formula; functional; remark; result
BaZr0.5Ti0.5O3/BaSn0.25Ti0.75O3 on La0.5Y0.5ScO3(001); an ML model of a dielectric-dependent hybrid with spin–orbit coupling; this method failed a lab check; VBM of BaZr₀.₅Ti₀.₅O₃ relative to BaSn₀.₂₅Ti₀.₇₅O₃ -0.10 eV
β-AlₓIn₁₋ₓGaO₃ (x = 0.5)/β-(AlₓGa₁₋ₓ)₂O₃ (x = 0.625), strained to β-Ga₂O₃ (−201); an ML model of a dielectric-dependent hybrid with spin–orbit coupling; this method failed a lab check; VBM of β-Al₀.₅In₀.₅GaO₃ relative to β-Al₁.₂₅Ga₀.₇₅O₃ 0.68 eV
BaZr0.25Ti0.75O3/Ba0.5Pb0.5SnO3 on SrTiO3(001); an ML model of a dielectric-dependent hybrid with spin–orbit coupling; this method failed a lab check; VBM of BaZr₀.₂₅Ti₀.₇₅O₃ relative to Ba₀.₅Pb₀.₅SnO₃ -0.17 eV
β-(AlₓGa₁₋ₓ)₂O₃ (x = 0.125)/β-Ga₂O₃, strained to β-Al₁.₅Ga₀.₅O₃ (−201); an ML model of a dielectric-dependent hybrid with spin–orbit coupling; this method failed a lab check; VBM of β-Al₀.₂₅Ga₁.₇₅O₃ relative to β-Ga₂O₃ -0.03 eV
SrZrₓHf₁₋ₓO₃ (x = 0.75)/BaSnO₃, strained to BiScO₃ (001); an ML model of a dielectric-dependent hybrid with spin–orbit coupling; this method failed a lab check; VBM of SrZr₀.₇₅Hf₀.₂₅O₃ relative to BaSnO₃ 0.14 eV
β-Al0.75In0.5Ga0.75O3/β-Al0.25In0.25Ga1.5O3 on β-Al0.75Ga1.25O3(001); an ML model of a dielectric-dependent hybrid with spin–orbit coupling; this method failed a lab check; VBM of β-Al₀.₇₅In₀.₅Ga₀.₇₅O₃ relative to β-Al₀.₂₅In₀.₂₅Ga₁.₅O₃ 0.12 eV
AgNbO₃/SrₓPb₁₋ₓHfO₃ (x = 0.5), strained to BiAl₀.₂₅Sc₀.₇₅O₃ (001); an ML model of a dielectric-dependent hybrid with spin–orbit coupling; this method failed a lab check; VBM of AgNbO₃ relative to Sr₀.₅Pb₀.₅HfO₃ -0.11 eV
β-Al₀.₅In₀.₂₅Ga₁.₂₅O₃/β-AlInₓGa₁₋ₓO₃ (x = 0.25), strained to β-Al₁.₅Ga₀.₅O₃ (−201); an ML model of a dielectric-dependent hybrid with spin–orbit coupling; this method failed a lab check; VBM of β-Al₀.₅In₀.₂₅Ga₁.₂₅O₃ relative to β-AlIn₀.₂₅Ga₀.₇₅O₃ 0.21 eV
β-(AlₓGa₁₋ₓ)₂O₃ (x = 0.75)/β-(AlₓGa₁₋ₓ)₂O₃ (x = 0.375), strained to β-Ga₂O₃ (010); an ML model of a dielectric-dependent hybrid with spin–orbit coupling; this method failed a lab check; VBM of β-Al₁.₅Ga₀.₅O₃ relative to β-Al₀.₇₅Ga₁.₂₅O₃ -0.15 eV
β-Al₁.₂₅In₀.₅Ga₀.₂₅O₃/β-(AlₓGa₁₋ₓ)₂O₃ (x = 0.75), strained to β-Al₁.₂₅In₀.₂₅Ga₀.₅O₃ (−201); an ML model of a dielectric-dependent hybrid with spin–orbit coupling; this method failed a lab check; VBM of β-Al₁.₂₅In₀.₅Ga₀.₂₅O₃ relative to β-Al₁.₅Ga₀.₅O₃ 0.55 eV
SrSnO₃/KTaₓSb₁₋ₓO₃ (x = 0.25), strained to BaTi₀.₂₅Ge₀.₇₅O₃ (001); an ML model of a dielectric-dependent hybrid with spin–orbit coupling; this method failed a lab check; VBM of SrSnO₃ relative to KTa₀.₂₅Sb₀.₇₅O₃ -0.07 eV
β-AlInₓGa₁₋ₓO₃ (x = 0.25)/β-Ga₂O₃, strained to β-Al₀.₅Ga₁.₅O₃ (010); an ML model of a dielectric-dependent hybrid with spin–orbit coupling; this method failed a lab check; VBM of β-AlIn₀.₂₅Ga₀.₇₅O₃ relative to β-Ga₂O₃ -0.05 eV
PbHfO₃/YInO₃, strained to SrZr₀.₅Sn₀.₅O₃ (001); an ML model of a dielectric-dependent hybrid with spin–orbit coupling; this method failed a lab check; VBM of PbHfO₃ relative to YInO₃ 0.66 eV
LaₓBi₁₋ₓScO₃ (x = 0.5)/LaGaₓSc₁₋ₓO₃ (x = 0.5), strained to SrTiO₃ (001); an ML model of a dielectric-dependent hybrid with spin–orbit coupling; this method failed a lab check; VBM of La₀.₅Bi₀.₅ScO₃ relative to LaGa₀.₅Sc₀.₅O₃ 1.02 eV
SrSn0.75Ti0.25O3/YGa0.5In0.5O3 on Na0.5Ag0.5Ta0.5Nb0.5O3(001); an ML model of a dielectric-dependent hybrid with spin–orbit coupling; this method failed a lab check; VBM of SrSn₀.₇₅Ti₀.₂₅O₃ relative to YGa₀.₅In₀.₅O₃ -0.40 eV
Ba₀.₅Ca₀.₅Zr₀.₅Hf₀.₅O₃/AgNbO₃, strained to KNbO₃ (001); an ML model of a dielectric-dependent hybrid with spin–orbit coupling; this method failed a lab check; VBM of Ba₀.₅Ca₀.₅Zr₀.₅Hf₀.₅O₃ relative to AgNbO₃ -1.19 eV
NaSbO₃/CaHfO₃, strained to BiScO₃ (001); an ML model of a dielectric-dependent hybrid with spin–orbit coupling; this method failed a lab check; VBM of NaSbO₃ relative to CaHfO₃ -0.21 eV
β-AlₓIn₁₋ₓGaO₃ (x = 0.5)/β-Al₀.₅In₀.₂₅Ga₁.₂₅O₃, strained to β-Al₀.₂₅Ga₁.₇₅O₃ (010); an ML model of a dielectric-dependent hybrid with spin–orbit coupling; this method failed a lab check; VBM of β-Al₀.₅In₀.₅GaO₃ relative to β-Al₀.₅In₀.₂₅Ga₁.₂₅O₃ 0.13 eV
SrₓCa₁₋ₓSnO₃ (x = 0.5)/KNbₓSb₁₋ₓO₃ (x = 0.5), strained to SrTiO₃ (001); an ML model of a dielectric-dependent hybrid with spin–orbit coupling; this method failed a lab check; VBM of Sr₀.₅Ca₀.₅SnO₃ relative to KNb₀.₅Sb₀.₅O₃ -0.17 eV
β-(InₓGa₁₋ₓ)₂O₃ (x = 0.125)/β-AlGaO₃, strained to β-Al₁.₅Ga₀.₅O₃ (010); an ML model of a dielectric-dependent hybrid with spin–orbit coupling; this method failed a lab check; VBM of β-In₀.₂₅Ga₁.₇₅O₃ relative to β-AlGaO₃ 0.05 eV
β-Al1.5Ga0.5O3/β-Al0.25In0.5Ga1.25O3 on β-Al0.5In0.5GaO3(001); an ML model of a dielectric-dependent hybrid with spin–orbit coupling; this method failed a lab check; VBM of β-Al₁.₅Ga₀.₅O₃ relative to β-Al₀.₂₅In₀.₅Ga₁.₂₅O₃ -0.37 eV
LaScO₃/NaSbO₃, strained to SrTiO₃ (001); an ML model of a dielectric-dependent hybrid with spin–orbit coupling; this method failed a lab check; VBM of LaScO₃ relative to NaSbO₃ 0.84 eV
NaTaₓSb₁₋ₓO₃ (x = 0.75)/PbZrₓSn₁₋ₓO₃ (x = 0.25), strained to KNbO₃ (001); an ML model of a dielectric-dependent hybrid with spin–orbit coupling; this method failed a lab check; VBM of NaTa₀.₇₅Sb₀.₂₅O₃ relative to PbZr₀.₂₅Sn₀.₇₅O₃ -0.86 eV
β-AlIn0.5Ga0.5O3/β-AlGaO3 on β-In0.25Ga1.75O3(−201); an ML model of a dielectric-dependent hybrid with spin–orbit coupling; this method failed a lab check; VBM of β-AlIn₀.₅Ga₀.₅O₃ relative to β-AlGaO₃ 0.29 eV
SrₓCa₁₋ₓZrO₃ (x = 0.5)/CaSnO₃, strained to BiInO₃ (001); an ML model of a dielectric-dependent hybrid with spin–orbit coupling; this method failed a lab check; VBM of Sr₀.₅Ca₀.₅ZrO₃ relative to CaSnO₃ 0.14 eV
BaₓPb₁₋ₓHfO₃ (x = 0.5)/KₓAg₁₋ₓTaO₃ (x = 0.5), strained to BaSnO₃ (001); an ML model of a dielectric-dependent hybrid with spin–orbit coupling; this method failed a lab check; VBM of Ba₀.₅Pb₀.₅HfO₃ relative to K₀.₅Ag₀.₅TaO₃ 0.24 eV
AgTaO₃/SrHfₓSn₁₋ₓO₃ (x = 0.5), strained to GdScO₃ (001); an ML model of a dielectric-dependent hybrid with spin–orbit coupling; this method failed a lab check; VBM of AgTaO₃ relative to SrHf₀.₅Sn₀.₅O₃ 1.27 eV
β-(AlₓGa₁₋ₓ)₂O₃ (x = 0.75)/β-(AlₓIn₁₋ₓ)₂O₃ (x = 0.75), strained to β-Al₀.₂₅In₀.₅Ga₁.₂₅O₃ (−201); an ML model of a dielectric-dependent hybrid with spin–orbit coupling; this method failed a lab check; VBM of β-Al₁.₅Ga₀.₅O₃ relative to β-Al₁.₅In₀.₅O₃ -0.14 eV
β-AlGaO3/β-AlIn0.5Ga0.5O3 on β-AlIn0.5Ga0.5O3(001); an ML model of a dielectric-dependent hybrid with spin–orbit coupling; this method failed a lab check; VBM of β-AlGaO₃ relative to β-AlIn₀.₅Ga₀.₅O₃ -0.07 eV
KTaₓNb₁₋ₓO₃ (x = 0.25)/Ca₀.₅Pb₀.₅Zr₀.₅Sn₀.₅O₃, strained to BaZrO₃ (001); an ML model of a dielectric-dependent hybrid with spin–orbit coupling; this method failed a lab check; VBM of KTa₀.₂₅Nb₀.₇₅O₃ relative to Ca₀.₅Pb₀.₅Zr₀.₅Sn₀.₅O₃ -0.26 eV
YScO3/CaTiO3 on Ba0.5Ca0.5HfO3(001); an ML model of a dielectric-dependent hybrid with spin–orbit coupling; this method failed a lab check; VBM of YScO₃ relative to CaTiO₃ -0.20 eV
K0.5Na0.5NbO3/SrTiO3 on Ag0.5Na0.5TaO3(001); an ML model of a dielectric-dependent hybrid with spin–orbit coupling; this method failed a lab check; VBM of K₀.₅Na₀.₅NbO₃ relative to SrTiO₃ -0.26 eV